ML-r2SCAN+rVV10 predicts that orthorhombic ZnB2Bi2 [Cmcm] has a lowest volume plasmon energy E_p of 15 eV.